Estimates, from a fitted model

Columns: ML-estimated thermal conductivity [W/m·K]; ML-estimated highest zone-center phonon frequency [cm⁻¹]; ML-estimated energy of formation [eV/at.]; ML-estimated melting point [kelvins]
Sc0.98Yb0.02BO3 | 20.5 1300 -3.37 1926
La3AlS6 | 1.41 430 -2.21 1774
CuAl0.53Cr0.47O2 | 4.79 780 -2.07 1907
Hf2Co4C5 | 19.3 920 -0.33 1953
Cs0.05K0.95I | 1.87 110 -1.70 919
Ag3AsRh4S4Se6 | 0.87 370 -0.37 1106
LiAgS | 1.16 310 -0.78 1156
Ba(CsS)2 | 0.81 200 -1.69 1235